A fitted model's guesses for known or invented materials (not first-principles results).

Formula, Symmetry, Functional, Result
MgBe3Se4, Pm, ML-r²SCAN+rVV10 shifted to the HSE06 gap, long-wavelength refractive-index anisotropy 0.0262
Ba2HOI, C2/m, ML-r²SCAN shifted to the HSE06 gap + spin-orbit coupling, "E_onset (direct absorption, α = 1/μm) 4.19 eV"